Rough figures, taken from calculations and perturbed at random.

Within the approximate DFT-r2SCAN approximation, the activation energy for diffusion (E$_{a}$) for diffusion of the Co$_{\mathrm{Nb}}$-Vac$_{\mathrm{Nb}}$ complex in niobium (Nb) takes the value about 3.1 eV.
With the approximate DFT-r2SCAN functional, the activation energy for diffusion (E$_{a}$) for Re migration by the vacancy mechanism in Ni (Fm-3m, fcc, on Ni's site, paired with a vacancy of Ni) works out to 3.3 eV.
Our approximate DFT-r2SCAN estimate of the activation energy for diffusion (E$_{a}$) for diffusion of the Cr$_{\mathrm{Ir}}$-Vac$_{\mathrm{Ir}}$ complex in iridium (Ir) is about 3.8 eV.
If you need the activation energy for diffusion (E$_{a}$) for diffusion of the Al$_{\mathrm{Cu}}$-Vac$_{\mathrm{Cu}}$ complex in copper (Cu), approximate DFT-r2SCAN gives 1.5 eV.
If you need the activation energy for diffusion (E$_{a}$) for Ag migration by the vacancy mechanism in Al (Fm-3m, fcc, on Al's site, paired with a vacancy of Al), approximate DFT-r2SCAN gives 1.2 eV.
Evaluating the activation energy for diffusion (E$_{a}$) for Ta migration by the vacancy mechanism in Ti (P63/mmc, hcp, on Ti's site, paired with a vacancy of Ti) with approximate DFT-r2SCAN gives 3.21 eV.
Within approximate DFT-r2SCAN, the activation energy for diffusion (E$_{a}$) for Ru migration by the vacancy mechanism in Ti (P63/mmc, hcp, on Ti's site, paired with a vacancy of Ti) comes to 3.2 eV.
With exchange and correlation described by approximate DFT-r2SCAN, the activation energy for diffusion (E$_{a}$) for diffusion of the Sn$_{\mathrm{Nb}}$-Vac$_{\mathrm{Nb}}$ complex in niobium (Nb) is about 3.60 eV.
We consider diffusion of the Si$_{\mathrm{Ru}}$-Vac$_{\mathrm{Ru}}$ complex in ruthenium (Ru), for which the approximate DFT-r2SCAN activation energy for diffusion (E$_{a}$) is about 3.87 eV.
If you need the activation energy for diffusion (E$_{a}$) for Ti migration by the vacancy mechanism in Nb (Im-3m, bcc, on Nb's site, paired with a vacancy of Nb), approximate DFT-r2SCAN gives 3.21 eV.
Note that the approximate DFT-r2SCAN activation energy for diffusion (E$_{a}$) for Mn migration by the vacancy mechanism in Ta (Im-3m, bcc, on Ta's site, paired with a vacancy of Ta) is 3.6 eV.
This section concerns diffusion of the Sn$_{\mathrm{Ti}}$-Vac$_{\mathrm{Ti}}$ complex in hcp titanium (P6$_{3}$/mmc), whose activation energy for diffusion (E$_{a}$) in approximate DFT-r2SCAN is 3.1 eV.
For the activation energy for diffusion (E$_{a}$) of diffusion of the Sn$_{\mathrm{Ir}}$-Vac$_{\mathrm{Ir}}$ complex in iridium (Ir), approximate DFT-r2SCAN yields 4.1 eV.
In the approximate DFT-r2SCAN description of W migration by the vacancy mechanism in Rh (Fm-3m, fcc, on Rh's site, paired with a vacancy of Rh), the activation energy for diffusion (E$_{a}$) is about 3.94 eV.
Within the approximate DFT-r2SCAN approximation, the activation energy for diffusion (E$_{a}$) for diffusion of the Al$_{\mathrm{Pt}}$-Vac$_{\mathrm{Pt}}$ complex in platinum (Pt) takes the value 1.6 eV.
Note that the approximate DFT-r2SCAN activation energy for diffusion (E$_{a}$) for diffusion of the Pd$_{\mathrm{Ti}}$-Vac$_{\mathrm{Ti}}$ complex in hcp titanium (P6$_{3}$/mmc) is about 3.33 eV.
